# Values estimated by a neural network (not calculations)

* Al₄Si₃O₁₂ [#63]: ML-r²SCAN electronic permittivity 2.73